# Estimates from a network trained on simulations for known or invented materials (not calculations)

When the (210) surface of cubic SrTl7 [Fm-3m] is calculated with ML-RPBE, the adsorption energy of OH calculated with the RPBE functional is -0.43 eV.

When cubic Ni3Ge [Pm-3m] is calculated with ML-r2SCAN meta-GGA, the estimated band gap is 0.00 eV.

We ran ML-r²SCAN+rVV10 on the (11-1) surface of monoclinic CsErCl4 [P2/c] (from the bulk band edges) (remark: 4f levels left out) and found that its ionization potential is 7.70 eV.

When CaPtGa2O5 [P21/m] is calculated with ML-r2SCAN meta-GGA (remark: without LO-TO splitting), the top zone-centre optical mode is 731 cm^-1.